At the ML-r²SCAN+rVV10 with HSE06 band edges level, NiAl(110)/phosphorene monolayer (remark: this method failed a lab check) shows an electron barrier of 0.46 eV.